According to ML-r2SCAN, melt-quenched amorphous Ga33Ge30Te37 (remark: a learned potential made the glass) has a DC dielectric constant of 19.

At the ML-r2SCAN level, PaEu2Si (Im-3m) shows an incompressibility of 46 GPa.

According to an ML model of a learned potential, melt-quenched amorphous Al0.5Si0.47Sc0.03O1.735 has a mass per unit volume of 2.5 g/cc.

According to ML-r2SCAN+rVV10, melt-quenched amorphous Al0.49Zr0.32Hf0.1Ti0.09O1.755 (remark: a learned potential made the glass) has a density (d) of 4.9 g/cc.

At the ML-r2SCAN level, orthorhombic Tb18Y2MnC11S6 (Ibam) shows a plasma frequency of 1.5 eV.

At the ML-r2SCAN level, amorphous SiO2/HfO2 with an oxide layer of 75% Be and 25% Sn (remark: a learned potential made the glass; this method failed a lab check; the HfO2 is largely crystalline) shows a gate threshold voltage shift of 0.06 V.

According to ML-r2SCAN+U, cubic MgNiO2 (Fd-3m) has an estimated band gap of 4.0 eV.

At the ML-r2SCAN level, In2Ga3P3S3 (Pmm2) shows an isotope-pure κph at T = 300 K, averaged over directions (BTE, r2SCAN) of 8 W/(m K).

At the ML-r2SCAN with HSE06 band edges level, ZrCr2/F-terminated diamond(001) (remark: this method failed a lab check) shows an electron injection barrier of 0.4 eV.

According to ML-r2SCAN with hybrid band edges, an amorphous Hf0.7Zr0.3O2/GaN gate stack (remark: a learned potential made the glass; this method failed a lab check) has a conduction band offset (barrier for electrons) of 1.7 eV.

According to ML-HSE06, RbK2LuV2O8 (P-3m1) has an optical permittivity ε_opt of 3.0.

According to ML-r2SCAN with HSE06 band edges, a gallium-on-copper antisite in monoclinic ordered CuGaSe1.5S0.5 (C2) (at the defect's most favorable μ limit) (remark: further charges may be stable) has an E_form (EF at midgap) of 1.3 eV.

At the ML-r2SCAN level, orthorhombic Cs2Hg3Se4 (Ibam) shows an ε∞ (r2SCAN) of 5.7.

According to ML-r2SCAN, LaNbO4 (C2/c) (at 300 K) has an isotope-pure lattice thermal conductivity (LTC) of 2.8 W/(m K).

At the ML-r2SCAN level, Yb(IO3)3 (P21/c) shows a CBM effective mass of 45 m_0.

According to ML-r2SCAN, monoclinic Al4SiBi2O11 (C2/m) has an E_form of -2.7 eV per atom.

According to ML-r2SCAN+rVV10 with HSE06 band edges, the C222_1 BaNb2O6(001)/Fm-3m BaO(100) interface has a valence band step from BaO to BaNb2O6 of -1.6 eV.

According to ML-r2SCAN, Pt2Si/Ge(111) has an interfacial energy γ of 0.5 J m⁻².

At the ML-r2SCAN+rVV10 with HSE06 band edges level, Ge vacancy in Ge16Se3SO12 (P-1) (remark: further charges may be stable) shows a (0/-) thermodynamic transition level above the valence band edge of 0.1 eV.

According to ML-r2SCAN, hexagonal Y3Ru2Sn4 (P6_3mc) has a plasma frequency of 2.0 eV.

At the ML model of a dielectric-dependent hybrid + SOC level, the Ba0.5Pb0.5Hf0.25Ge0.75O3/PbZr0.25Ge0.75O3 heterojunction, coherently strained to (001)-oriented Ba0.5Ca0.5HfO3 (remark: this method failed a lab check) shows a valence band step from PbZr0.25Ge0.75O3 to Ba0.5Pb0.5Hf0.25Ge0.75O3 of -0.3 eV.

At the ML-r2SCAN with HSE06 band edges level, interstitial Li in Ca2MgWO6 (P21/c) (remark: further charges may be stable) shows a (+/0) thermodynamic transition level above the valence band edge of 4.0 eV.

According to ML-r2SCAN, monoclinic Li3V5SbO17 (C2/c) (remark: without LO-TO splitting) has a top zone-centre optical mode of 992 cm-1.

According to ML-r2SCAN, Sn3(PS4)2 (C2/c) has a CBM effective mass of 1.0 m_0.

According to ML-r2SCAN+rVV10, melt-quenched amorphous Sr0.88Pb0.12O (remark: a learned potential made the glass) has a Young's modulus of elasticity of 49 GPa.

At the ML-r2SCAN+rVV10 level, monoclinic BaSn3Ge3TeH10 (Pm) shows a rigidity modulus of 9 GPa.

According to ML-r2SCAN, tetragonal SrCaAs2PdRh (P4/mmm) has an E_form of -1.0 eV per atom.

At the ML-r2SCAN with HSE06 band edges level, Pd2Ga/CdSe(10-10) (remark: this method failed a lab check) shows an electron injection barrier of 0.1 eV.

At the ML-r2SCAN+rVV10 with HSE06 band edges level, Al(001) on YAlO3(010) (orthorhombic perovskite structure) shows an electron injection barrier of 3.2 eV.

At the ML-r2SCAN with HSE06 band edges level, a fluorine substitutional on sulfur in hexagonal zinc sulfide (P6_3mc) (at the defect's most favorable μ limit) (remark: further charges may be stable) shows an E_form (EF at midgap) of 1.0 eV.

According to ML-r2SCAN+rVV10, melt-quenched amorphous In0.36Sn0.35Ga0.29O1.675 (remark: a learned potential made the glass) has a Young's modulus of elasticity of 119 GPa.

According to an ML model of an optimally tuned hybrid with spin-orbit coupling, Be2ZnTe3 (Cc) has an estimated band gap of 2.8 eV.